tetragonal ZrVSb (I4/mmm, tetragonal) by ML-DFT-r2SCAN => DFT+SOC formation energy -0.6 eV atom⁻¹
tetragonal ReSi8I7F48 (I41/amd, tetragonal), evaluated at temperature T = 300 K by ML-r2SCAN+rVV10 => phonon frequency below which 50% of the heat is carried 32 cm-1
triclinic P16H8Br2N6NiO4 (P-1, triclinic) by ML-r2SCAN+rVV10 shifted to the HSE06 gap => ideal solar cell efficiency η (thickness L = 0.5 μm, direct absorption) 3 %
triclinic ScAl8Rh7O24 (P-1, triclinic) by ML-DFT-r2SCAN => bulk modulus divided by modulus of rigidity 2.1